- Co (0001)/1L-Sb2Te3 contact: ML-r²SCAN+rVV10 with HSE06 band edges (remark: this method failed a lab check) electron barrier -0.4 eV
- monolayer HfSe2 on TiTe2: ML-r²SCAN+rVV10 with HSE06 band edges (remark: this method failed a lab check) electron barrier 0.3 eV
- monolayer ZrSe2 on ZrN(100): ML-r²SCAN+rVV10 with HSE06 band edges (remark: this method failed a lab check) electron barrier 0.2 eV
- Pb (100)/1L-Bi2Se3 contact: ML-r²SCAN+rVV10 with HSE06 band edges (remark: this method failed a lab check) electron barrier -0.8 eV
- monolayer GaSe on Au(110): ML-r²SCAN+rVV10 with HSE06 band edges (remark: this method failed a lab check) electron barrier 0.8 eV
- monolayer WSi2N4 on Mg(10-10): ML-r²SCAN+rVV10 with HSE06 band edges (remark: this method failed a lab check) electron barrier 0.4 eV
- Cu (111)/1L-SnS2 contact: ML-r²SCAN+rVV10 with HSE06 band edges (remark: this method failed a lab check) electron barrier 0.3 eV
- Ta2Se/1L-BiOBr contact: ML-r²SCAN+rVV10 with HSE06 band edges (remark: this method failed a lab check) electron barrier -0.4 eV
- Ir (111)/1L-Bi2Te3 contact: ML-r²SCAN+rVV10 with HSE06 band edges (remark: this method failed a lab check) electron barrier -0.6 eV
- monolayer SnO on TiTe2: ML-r²SCAN+rVV10 with HSE06 band edges (remark: this method failed a lab check) electron barrier 2.7 eV
- Re (0001)/1L-phosphorene contact: ML-r²SCAN+rVV10 with HSE06 band edges (remark: this method failed a lab check) electron barrier 0.5 eV
- Td-MoTe2/1L-Bi2Te3 contact: ML-r²SCAN+rVV10 with HSE06 band edges (remark: this method failed a lab check) electron barrier -0.2 eV
- Ta2Se/1L-ZrSe3 contact: ML-r²SCAN+rVV10 with HSE06 band edges (remark: this method failed a lab check) electron barrier 0.4 eV
- Ag (110)/1L-WSSe (Se side down) contact: ML-r²SCAN+rVV10 with HSE06 band edges (remark: this method failed a lab check) electron barrier 0.6 eV
- monolayer arsenene on Pb(100): ML-r²SCAN+rVV10 with HSE06 band edges (remark: this method failed a lab check) electron barrier 0.6 eV
- monolayer MoSe2 on CoSi2(110): ML-r²SCAN+rVV10 with HSE06 band edges (remark: this method failed a lab check) electron barrier 0.7 eV